Surrogate-model predictions

[estimated DFT-HSE06] CaF2 (space group Fm-3m), Cl migration by the vacancy mechanism, fluorite-type, on F's site, paired with a vacancy of F, charge +1: migration barrier = 1.88 eV
[ML-DFT-r2SCAN] tetragonal zirconia (space group No. 137), V_O-mediated S_O diffusion, q = -2: migration barrier = 3.04 eV
[ML-DFT-r2SCAN] MgO (magnesium oxide), As hopping between interstitial positions, q = +1: migration barrier = 1.08 eV
[ML-DFT-r2SCAN] zincblende zinc sulfide (space group No. 216), Ta hopping between interstitial positions, q = +2: migration barrier = 1.28 eV
[estimated DFT-r2SCAN] orthorhombic disilicon dinitride oxide (space group No. 36), Ag hopping between interstitial positions, q = -1: migration barrier = 0.62 eV
[estimated DFT-r2SCAN] zircon-type ZrSiO4 (space group No. 141), Ga hopping between interstitial positions, q = +3: migration barrier = 0.31 eV
[estimated DFT-r2SCAN] BN (space group F-43m), Pd migration by the interstitial mechanism, zinc-blende, charge +1: migration barrier = 1.32 eV
[ML-DFT-r2SCAN] SiC (space group P63mc), Nb migration by the vacancy mechanism, 4H, on C's site, paired with a vacancy of C, charge -1: migration barrier = 4.34 eV
[ML-DFT-r2SCAN] rhombohedral lanthanum aluminate (space group No. 167), B hopping between interstitial positions, q = -1: migration barrier = 1.76 eV
[ML-predicted DFT-r2SCAN] HfO2 (space group Pca21), N migration by the interstitial mechanism, polar orthorhombic, charge -3: migration barrier = 1.31 eV
[estimated DFT-HSE06] GaN (space group P63mc), W migration by the interstitial mechanism, wurtzite, charge 0: migration barrier = 1.82 eV
[ML-DFT-r2SCAN] Ge (germanium), Re hopping between interstitial positions, q = +1: migration barrier = 1 eV
[ML-estimated DFT-r2SCAN] ZnTe (zinc telluride), Se hopping between interstitial positions, q = 0: migration barrier = 0.65 eV
[surrogate DFT-r2SCAN] wurtzite beryllium oxide (space group No. 186), W hopping between interstitial positions, q = +3: migration barrier = 2.51 eV
[ML-predicted DFT-r2SCAN] GaP (gallium phosphide), vanadium hopping between interstitial positions, q = 0: migration barrier = 1.15 eV
[ML-predicted DFT-r2SCAN] InP (indium phosphide), V_In-mediated Al_In diffusion, q = -3: migration barrier = 2.26 eV